Zn₂Ge₂As₃P [C2], Zn-site Be
functional: ML-HSE06
remark: further charges may be stable
ε(+1/0) − Ev: 0.01 eV

Sr₂LaZn₂Te₄AsN₈ [P2₁/m]
functional: ML-r2SCANh
ε(0): 15.5

IrSbSe [P2₁/c]
functional: ML-r2SCAN
remark: without LO-TO splitting
highest phonon wavenumber at q = 0 (without LO–TO splitting): 249 1/cm

AgTlO₂(022̄1) surface [R3̄m]
functional: ML-RPBE
O adsorption energy (RPBE): 3.14 eV

Ir2SeO7 [P41212]
functional: ML-HSE06
predicted band gap: 0.27 eV

BaYAgSe₃ [Cmcm], Y-site Zr
functional: ML-HSE06
remark: further charges may be stable
ε(+1/0) − Ev: 1.55 eV

K₅Yb₄O₆ [I4̄2m]
functional: ML-r2SCAN
predicted band gap: 0.00 eV

FeCo₂Ga₄(301) surface [I4/mmm]
functional: ML-LDA
work function Φ: 4.92 eV